Machine-learning estimates, not calculations

Interstitial aluminum (Al<sub>i</sub>) diffusion in monoclinic O<sub>2</sub>Zr (charge state -1) was studied in estimated DFT-r2SCAN, where its migration barrier equals 2.14 eV.

Sr migration by the vacancy mechanism in SiC [P63mc] (4H, on C's site, paired with a vacancy of C, charge +2) was studied in ML-predicted DFT-r2SCAN, where its migration barrier equals 5.03 eV.